Surrogate-model predictions

ML-estimated r²SCAN+rVV10 run on R-3m Bi(01-12) on P63mc BeO(11-20) (remark: this method failed a lab check: work of separation) finished: separation work = 0.33 J m⁻²